Neural-network predictions for real and hypothetical materials (not first-principles results):

Formula & Space group & Method & α$_{direct}$ at λ = 589 nm [per μm] \\
\hline
CsBe2TiF8 & P-1 & ML-r²SCAN+U shifted to the HSE06 gap & 0.0 \\